# ML estimates for materials that may not exist (not simulated directly)

crystal  space group  system  method  remark  result
MgZn2Fe18P6  Fddd  -  ML-r²SCAN  -  estimated band-gap energy 0.00 eV
CaCdZn2F8(105) surface  I-4  -  ML-r²SCAN  -  surface energy σ 0.64 J m-2
In2HgTiF8(-111) surface  P-1  from the bulk band edges  ML-HSE06  -  ionization energy 6.10 eV
BaMgO2  P3121  -  ML-r²SCAN  -  static relative permittivity 12.2
CuZn(110)–wolframite-type MgWO4(−111) interface  -  -  ML-r²SCAN+rVV10 with HSE06 band edges  -  n-SBH 0.72 eV
RbF·H2O  Pmma  -  ML-r²SCAN  -  formation energy from the elements -1.81 eV atom⁻¹
Mo2O4(P2O7)  Pnma  Cl_{O}  ML-r²SCAN with HSE06 band edges  further charges may be stable  E(0/1+) - E_VBM 2.77 eV
Tb(OH)2F  P21/m  -  ML-r²SCAN+rVV10 and HSE06  -  static relative permittivity 9.4
PtSbAs(001) surface  Pbca  -  ML-r²SCAN+rVV10  -  ionization energy 5.19 eV
ThNi2Sb2(100) surface  P4/nmm  -  ML-RPBE  -  RPBE adsorption energy of O -1.83 eV
Li8Mg3In2Pb3  Pnma  -  ML-r²SCAN  -  estimated band-gap energy 0.00 eV
junction between Al0.3125Ga0.6875As and Si0.03125Ge0.96875, strained to GaAs (001)  -  -  ML-HSE06 with spin–orbit coupling  this method failed a lab check  conduction band offset Ec(second layer) − Ec(first layer) -0.20 eV
Sn3Au  I4/mmm  Au and Sn on each other's sites, charge: 0  ML-r²SCAN  -  energy cost of swapping two nearby atoms 0.45 eV
A15 W  -  dilute Y solute  ML-r²SCAN  -  E_sol relative to the pure solute element 2.91 eV
BaLuAuSe3(011) surface  Cmcm  -  ML-r²SCAN+rVV10  -  surface energy σ 0.61 J m-2
Na2BaZn2S4  C2/m  -  ML-r²SCAN+rVV10  -  estimated band-gap energy 2.44 eV
Zr2W3Re  I4/mmm  -  ML-r²SCAN  -  estimated band-gap energy 0.00 eV
PdAuAl2  Fm-3m  -  ML-r²SCAN  -  formation energy from the elements -0.60 eV atom⁻¹
ZnGeP2(101) surface  I-42d  from the bulk band edges  ML-HSE06  -  ionization energy 5.07 eV
amorphous Ge30Sb15Se50S5 (at.%)  -  -  ML-r²SCAN with HSE06's shift  a learned potential made the glass; this method failed a lab check  estimated Tauc gap 1.16 eV
amorphous Co70P19Y11  -  -  ML-r²SCAN  a learned potential made the glass; the modulus is about 15% above a fully relaxed glass's  Young modulus 136 GPa
Zr3Tc on amorphous HfO2  -  -  ML-r²SCAN  a learned potential made the glass; this method failed a lab check  metal gate effective work function 3.50 eV
monoclinic PbSeO4  -  -  ML-r²SCAN  -  effective mass of electrons 0.77 m₀
amorphous Ta2O5–TiO2–HfO2 (55 mol% Ta2O5, 31 mol% TiO2, 14 mol% HfO2)  -  -  ML-r²SCAN  a learned potential made the glass  total dielectric constant (electronic + ionic) 20.4
amorphous Si72C21B7 (mass density 2.176 g cm⁻³)  -  -  ML-r²SCAN+rVV10  a learned potential made the glass  Young modulus 118 GPa
MoIr3 on β-Ga2O3(-201)  -  -  ML-r²SCAN with HSE06 band edges  this method failed a lab check  n-SBH 0.72 eV
Mg6ZnSb  Amm2  -  ML-r²SCAN  -  estimated band-gap energy 0.00 eV
film of largely disordered NiTa on a-HfSiO4, interfacial oxygen 7 nm⁻²  -  -  ML-r²SCAN  a learned potential made the glass; this method failed a lab check  metal gate effective work function 4.63 eV
Ba2PdTiO5  P4/mmm  -  ML-HSE06  -  estimated band-gap energy 2.20 eV
junction between AlAs0.6875P0.3125 and Si0.6875Ge0.3125, strained to InP (001)  -  -  ML-HSE06 with spin–orbit coupling  this method failed a lab check  valence band offset Ev(first layer) − Ev(second layer) -0.69 eV
SO3(01-12) surface  R-3c  from the bulk band edges  ML-r²SCAN  -  ionization energy 9.68 eV
Rb3SrBe4PO9  P-1  -  ML-r²SCAN  -  static relative permittivity 7.8